All values below are estimates from a machine-learned model of what the named method would give, not calculations or measurements. Some random noise has been added.

ML-predicted HSE06 puts the interstitial binding energy (relative to the existing neutral cluster and a distant neutral interstitial, positive if bound) for the vacancy-centred Sn3V cluster in Si (Fd-3m) with the Pd interstitial attached at 1.80 eV.
According to ML-predicted HSE06, the overall cluster binding energy (all species neutral, positive when more stable than the fully separated parts) for a vacant site bordered by one P and three Sn in substitutional positions in germanium equals 3.08 eV.
The pair dissociation energy (energy needed to split the neutral pair into isolated neutral defects) obtained with ML-predicted HSE06 for Ru on the Si sublattice immediately neighbouring the Sr_Si substitutional defect in SiGe (F-43m) is 0.8 eV.
Density functional theory with ML-predicted HSE06 puts the incremental interstitial binding energy for the complex formed when one Pt atom in an interstitial position joins a vacancy decorated with three Sb on adjacent substitutional sites in Si (Fd-3m) (remark: all defects neutral) at 2.6 eV.
When Na at an interstitial site attached to the N3V complex in Ge (Fd-3m) is treated with ML-predicted HSE06, the attachment energy (one extra neutral interstitial joining a neutral cluster, positive if bound) is 3.2 eV.
For reference, the ML-predicted HSE06 neutral-interstitial binding energy for the Pt interstitial held at a single SiV defect in germanium is 4.5 eV.
